Approximate values: calculated results with some random noise added.

As for the N(C)-N(C) associate in diamond (carbon), the binding energy Eb for (N(C)–N(C))^{+} formed from N(C)^{0} + N(C)^{+} (> 0 is attractive) with approximate HSE comes out at 1.83 eV.
In the approximate HSE description of the O(i)-Si(N) associate in β-trisilicon tetranitride (remark: Si_N–O_i can rearrange into a lower defect; the host may rearrange around O_i(-2)), the binding energy Eb for EF at the CBM (> 0 is attractive) is about 0.23 eV.
If you need the binding energy Eb for Fermi level at the host's own trapped hole's level (> 0 is attractive) for N on O's site next to Sn on In's site in bixbyite In2O3 (Ia-3) (remark: N_O–Sn_In(+5) has rearranged away from the named sites; the host may rearrange around N_O–Sn_In(+5); N_O–Sn_In(+5) may not be converged; N_O(+5) may not be converged), approximate HSE gives about -1.69 eV.
Approximate HSE predicts the binding energy Eb for EF at the VBM (> 0 is attractive) for the N(Ge)-B(Ge) associate in alpha-germanium to be -0.1 eV.
If approximate HSE is used for the v(Ga)-Si(Ga) associate in β-gallia (C2/m) (remark: Si_Ga–v_Ga can rearrange into a lower defect; v_Ga can rearrange into a lower defect), the resulting binding energy Eb for (Si(Ga)–v(Ga))^{2-} formed from Si(Ga)^{+} + v(Ga)^{3-} (> 0 is attractive) is about 1.0 eV.
As for the In(Hf)-F(O) associate in monoclinic hafnium dioxide (P21/c) (remark: the host may rearrange around In_Hf(+1)), the binding energy Eb for Fermi level at the host's own trapped hole's level (> 0 is attractive) with approximate HSE comes out at 0.17 eV.
Q: What is the approximate PBE0 binding energy Eb for (C(N)–O(i))^{3-} formed from C(N)^{-} + O(i)^{2-} (> 0 is attractive) for the O(i)-C(N) associate in beta-trisilicon tetranitride (remark: the host may rearrange around C_N–O_i(-3); the host may rearrange around O_i(-2))? A: about -0.8 eV.
In approximate PBE0, the binding energy Eb for (Ga(Mg)–v(Mg))^{2+} formed from Ga(Mg)^{+} + v(Mg)^{+} (> 0 is attractive) associated with Ga on Mg's site next to a vacancy of Mg in MgO (Fm-3m) is about 0.0 eV.
